Estimates for ideal, clean interfaces

bcc Nb(100)/orthorhombic Co2Si(001) interface
functional: ML-predicted r2SCAN+rVV10
work of separation: 4.53 J m⁻²

Fddd TiSi2(001) on P63/mmc Tc(0001)
functional: ML-predicted r2SCAN+rVV10
work of separation: 5.23 J m⁻²

Fm-3m ScB12(111) on Pnma YAlO3(110)
functional: ML-predicted r2SCAN+rVV10
remark: this method failed a lab check: work of separation
work of separation: 1.96 J m⁻²

trigonal SrMg2As2(0001)/rhombohedral RbNdO2(0001) interface
functional: ML-predicted r2SCAN+rVV10
work of separation: 0.27 J m⁻²

hcp Er(0001)/tetragonal LaCuOSe(101) interface
functional: ML-predicted r2SCAN+rVV10
remark: this method failed a lab check: work of separation
work of separation: 2.2 J m⁻²

P4/mmm CoPt(100) on Pnma Ni2Si(001)
functional: ML-predicted r2SCAN+rVV10
work of separation: 4.07 J m⁻²

Os(0001)/Mo-terminated Mo3Si(110) stack
functional: ML-predicted r2SCAN+rVV10
remark: this method has passed no lab check, and failed one on pairs that react
work of separation: 5.29 J m⁻²

orthorhombic ZrSi(111)/tetragonal Ca4As2O(101) interface
functional: ML-predicted r2SCAN+rVV10
remark: this method failed a lab check: work of separation
work of separation: 1.23 J m⁻²

hexagonal HfB2(10-11)/CaFe2O4-type SrIn2O4(101) interface
functional: ML-predicted r2SCAN+rVV10
remark: this method failed a lab check: work of separation
work of separation: 1.92 J m⁻²

tetragonal Ta2Si(211)/hexagonal TaSi2(10-10) interface
functional: ML-predicted r2SCAN+rVV10
work of separation: 3.96 J m⁻²

P21/c MoO2(10-1) on P4/mcc NbTe4(111)
functional: ML-predicted r2SCAN+rVV10
work of separation: 0.43 J m⁻²

cubic TiRu(111)/hexagonal Nb3Te4(10-10) interface
functional: ML-predicted r2SCAN+rVV10
work of separation: 2.97 J m⁻²